Approximate values from a learned model for possibly hypothetical materials (not simulated directly)

When amorphous W₆₉Ir₃₁ alloy is calculated with ML-r²SCAN (remark: a learned potential made the glass; the modulus is about 15% above a fully relaxed glass's), the modulus of elasticity in tension is 226 GPa.

We ran ML-r²SCAN on BeAl2Ge2O8 (I41/acd) and found that its bulk elastic modulus is 216 GPa.

When amorphous Hf31Al26Zr25Si18 oxynitride with 9% N is calculated with ML-r²SCAN with HSE06's shift (remark: a learned potential made the glass; this method failed a lab check), the estimated Tauc-plot optical bandgap is 4.60 eV.

When MnNiSnO4 (Imma) (at 300 K) is calculated with ML-r²SCAN+U, the lattice contribution to thermal conductivity in the isotopically pure limit is 17.1 W/mK.

When the (110) surface of Ti8CN2 (C2/m) is calculated with ML-r²SCAN, the γ_surf is 2.35 J/m^2.

When C₂₀H₂₄N₈O₆S₆ (P1̄) is calculated with ML-r²SCAN+rVV10, the electron effective mass m* is 6.0 m0.

We ran ML-r²SCAN on TaIn₁₃ (C2/m) and found that its Drude plasma energy ħΩ_p is 4.07 eV.

We ran ML-r²SCAN+rVV10 on a Mg₂Zn₄Si₆As₉P₃(010) slab (P1̄) and found that its γ_surf is 0.87 J/m^2.

When TiSeO in bilayer form is calculated with ML-r²SCAN+rVV10 (remark: this method failed a lab check), the work of separation is 0.316 J/m^2.

We ran ML-r²SCAN on Ca₂RhPt₃Al₄ (P4̄m2) and found that its bulk elastic modulus is 117 GPa.

We ran ML-r²SCAN with HSE06's shift on amorphous Si49Ti27Zn13Al11 oxide (remark: a learned potential made the glass; this method failed a lab check) and found that its estimated Tauc-plot optical bandgap is 4.59 eV.

We ran ML-r²SCAN on the interchange of one Ir atom and one V atom in KV₆Sb₂Ir₄ (Cmcm) (charge: 0) and found that its formation energy of a close antisite pair is 1.50 eV.

When GdB₂/F-terminated diamond(111) is calculated with ML-r²SCAN with HSE06 band edges (remark: this method failed a lab check; 4f levels left out), the φ_Bn is 0.72 eV.

We ran ML-r²SCAN on C14H16ClNO2 (P21) and found that its E_f is -0.18 eV per atom.

We ran ML-r²SCAN with HSE06 band edges on Sc₃In/GaP(001) (remark: this method failed a lab check) and found that its φ_Bn is 0.84 eV.

We ran ML-r²SCAN on CrB2 on GaAs(001) and found that its interfacial energy σ is 1.91 J/m^2.

When Sr₃Sn₂Ge₂ (Immm) is calculated with ML-r²SCAN, the estimated band gap is 0.00 eV.

We ran ML-r²SCAN+U+rVV10 on V₅In₂Pt₃O₁₉ (Pnnm) and found that its E_f is -1.84 eV per atom.

When a K₂Pt₂Se₅(100) slab (Pbca) is calculated with ML-r²SCAN, the VBM depth below vacuum is 4.33 eV.

We ran ML-r²SCAN on Fe₃AgAu₃Sn₂ (P6̄2m) and found that its Drude plasma energy ħΩ_p is 3.69 eV.

We ran ML-r²SCAN+rVV10 on monolayer GeS on HfTe2 and found that its ideal work of separation (unrelaxed) is 0.27 J/m^2.

When strontium replacing barium in Zr₃Ba₂Se₈ (C2/m) (in the growth regime where the defect forms most readily) is calculated with ML-r²SCAN+rVV10 with HSE06 band edges (remark: further charges may be stable), the ΔH_f (E_F = E_VBM + E_g/2) is 0.09 eV.

We ran ML-r²SCAN on MgTiN₂ (P4/nmm) and found that its ε_∞ (r2SCAN) is 8.1.

We ran ML-r²SCAN on crystalline Nb3Cu on amorphous HfO2 (remark: a learned potential made the glass) and found that its work of separation W_sep without relaxation is 2.94 J/m^2.